Learned estimates of DFT results for known or invented materials (not calculations).

When amorphous Sb32Ge4Te64 is calculated with ML-r²SCAN with HSE06's shift (remark: a learned potential made the glass; this method failed a lab check), the predicted optical band gap E_g from the Tauc plot is 0.63 eV. When amorphous Al₀.₄₂Te₀.₄₁As₀.₁₇ is calculated with ML-r²SCAN with HSE06's shift (remark: a learned potential made the glass; this method failed a lab check), the predicted optical band gap E_g from the Tauc plot is 1.44 eV. When amorphous Al39B31Sr23Si7 oxide is calculated with ML-r²SCAN with HSE06's shift (remark: a learned potential made the glass; this method failed a lab check), the predicted optical band gap E_g from the Tauc plot is 6.18 eV. We ran ML-r²SCAN with HSE06's shift on amorphous silicon boron oxynitride (B/(Si+B) = 0.46, N/(N+O) = 0.3) (remark: a learned potential made the glass; this method failed a lab check) and found that its predicted optical band gap E_g from the Tauc plot is 5.45 eV. When amorphous Si₀.₄₆S₀.₃₄In₀.₁₅Sn₀.₀₅ is calculated with ML-r²SCAN with HSE06's shift (remark: a learned potential made the glass; this method failed a lab check), the predicted optical band gap E_g from the Tauc plot is 1.15 eV. We ran ML-r²SCAN with HSE06's shift on amorphous Mg₀.₇₇Ti₀.₂₃O₁.₂₃ (remark: a learned potential made the glass; this method failed a lab check) and found that its predicted optical band gap E_g from the Tauc plot is 4.47 eV. We ran ML-r²SCAN with HSE06's shift on amorphous Zr₀.₆₂Hf₀.₂₁Al₀.₁La₀.₀₇O₁.₉₂ (remark: a learned potential made the glass; this method failed a lab check) and found that its predicted optical band gap E_g from the Tauc plot is 5.22 eV. We ran ML-r²SCAN with HSE06's shift on amorphous S₀.₅₁As₀.₃₂Sb₀.₁₇ (remark: a learned potential made the glass; this method failed a lab check) and found that its predicted optical band gap E_g from the Tauc plot is 1.66 eV. We ran ML-r²SCAN with HSE06's shift on amorphous Te₀.₃₈Zr₀.₃₅Se₀.₂₇ (remark: a learned potential made the glass; this method failed a lab check) and found that its predicted optical band gap E_g from the Tauc plot is 1.45 eV. We ran ML-r²SCAN with HSE06's shift on amorphous silicon zirconium oxynitride (Zr/(Si+Zr) = 0.24, N/(N+O) = 0.35) (remark: a learned potential made the glass; this method failed a lab check) and found that its predicted optical band gap E_g from the Tauc plot is 3.97 eV. We ran ML-r²SCAN with HSE06's shift on amorphous Hf₀.₅₇B₀.₄₃O₁.₇₈ (remark: a learned potential made the glass; this method failed a lab check) and found that its predicted optical band gap E_g from the Tauc plot is 5.83 eV. We ran ML-r²SCAN with HSE06's shift on amorphous Al37Si28Hf25Zr10 oxide (remark: a learned potential made the glass; this method failed a lab check) and found that its predicted optical band gap E_g from the Tauc plot is 5.74 eV.